- ordered Cd$_{0.5}$Zn$_{0.5}$SiAs$_{2}$ [I$\bar{4}$2m, no. 121]: ML-r2SCAN Poisson ratio 0.272
- ScCu9In2 [I-43m]: ML-r2SCAN Poisson ratio 0.346